| crystal | symmetry | case | method | result |
|---|---|---|---|---|
| monoclinic Na4TiGeAs2 | C2/m | neutral vacant Ge site, Ge-rich | ML-r2SCAN+rVV10 | defect formation enthalpy ΔHf 1.96 eV |
| MoN contact to InAs(110) | - | - | ML-r²SCAN | interfacial energy -2.05 J/m² |